Mg3 Mn5 Nb2 (space group #164)
functional: ML-DFT-r2SCAN
ΔH_f: 0.08 eV per atom

Cs2 F6 Sr1 (space group #14)
functional: ML-DFT-r2SCAN
ΔH_f: -2.85 eV per atom

K3 Mo2 Nb2 O12 Sr1 (space group #43)
functional: ML-DFT-PBEsol
ΔH_f: -2.48 eV per atom

In2 S5 (space group #9)
functional: ML-HSE06+D3
ΔH_f: -0.41 eV per atom

Ca3 Fe3 In2 N20 Nb12 (space group #63)
functional: ML-DFT-r2SCAN
ΔH_f: -1.06 eV per atom

YK3Fe4O12 (space group Cc)
functional: ML-r2SCAN+U
ΔH_f: -1.75 eV per atom

Mg2Pt2Al (space group C2/c)
functional: ML-DFT-r2SCAN
ΔH_f: -0.87 eV per atom

Au1 Sc4 Se3 (space group #13)
functional: ML-DFT-r2SCAN
ΔH_f: -1.54 eV per atom

B1 Fe5 Sn1 (space group #123)
functional: ML-DFT-r2SCAN
ΔH_f: 0.07 eV per atom

BaPtSn2O6 (space group P4mm)
functional: ML-r2SCANh
ΔH_f: -1.78 eV per atom

Am1 Ba2 La1 O6 (space group #14)
functional: ML-DFT-r2SCAN
ΔH_f: -3.14 eV per atom

Ge3 Ir1 S6 (space group #148)
functional: ML-DFT-r2SCAN
ΔH_f: -0.35 eV per atom

In1 K1 P2 Rb2 (space group #15)
functional: ML-r2SCAN+rVV10
ΔH_f: -0.52 eV per atom

Ga1 La3 Te2 (space group #70)
functional: ML-r2SCAN+rVV10
ΔH_f: -1.49 eV per atom

B1 C3 Lu3 (space group #63)
functional: ML-r2SCAN+rVV10
ΔH_f: -0.66 eV per atom

KCaCr4P4 (space group P4/mmm)
functional: ML-DFT-r2SCAN
ΔH_f: -0.67 eV per atom

Ag₂GeO₃ (silver metagermanate) (space group #15)
functional: ML-r2SCAN+rVV10
ΔH_f: -0.99 eV per atom

Pt3 Rh1 Sb4 Sr2 (space group #115)
functional: ML-DFT-r2SCAN
ΔH_f: -0.82 eV per atom

Al1 Ga4 Ge3 Sr2 (space group #123)
functional: ML-DFT-r2SCAN
ΔH_f: -0.33 eV per atom

K2RbLa2CeS6 (space group C2/m)
functional: ML-r2SCAN+rVV10
ΔH_f: -2.17 eV per atom

Cu2CdSnTe2Po2 (space group Fmm2)
functional: ML-DFT-r2SCAN
ΔH_f: -0.16 eV per atom

Ag1 Nb4 S8 (space group #147)
functional: ML-r2SCAN+rVV10
ΔH_f: -1.16 eV per atom

Ca2SeS (space group I-42d)
functional: ML-r2SCAN+rVV10
ΔH_f: -2.07 eV per atom

Cu1 Hg2 P1 S6 Se4 (space group #81)
functional: ML-r2SCAN+rVV10
ΔH_f: -0.14 eV per atom